ML estimates (not calculations).

Na4Cl (R-3m) by ML-GGA-PBEsol => energy of formation -0.66 eV per atom
interface of LaGa0.75Sc0.25O3 with Ba0.5Sr0.5Zr0.25Ti0.75O3, (001) orientation, at the in-plane lattice constant of KSbO3 by an ML model of a dielectric-dependent hybrid + SOC (remark: this method failed a lab check) => hole barrier from the first layer into the second -0.05 eV
ZnFe2S4 (I-42m) by ML-r²SCAN => electronic permittivity by r2SCAN 8.1
La8Sn3Bi4Te6Se3 (P4mm) by ML-HSE => estimated band gap 0.00 eV
cadmium metaniobate (P-31m) by ML-r²SCAN => static permittivity 29.0
ordered Mg0.25Hg0.75Si2Ag4S7 (Cc) by ML-r²SCAN (remark: without LO-TO splitting) => top optical phonon 560 cm⁻¹
non-crystalline zinc aluminum gallium zirconium oxide (Al/(Zn+Al+Ga+Zr) = 0.15, Ga/(Zn+Al+Ga+Zr) = 0.14, Zr/(Zn+Al+Ga+Zr) = 0.03) by ML-r2SCAN+rVV10 (remark: a learned potential made the glass) => formation energy -1.98 eV/atom
Ga2SnS (Pmn2_1), temperature: 300 by ML-r²SCAN => mean lattice thermal conductivity with one isotope of each element at 300 K by the Boltzmann equation in r2SCAN 6.1 W/(m K)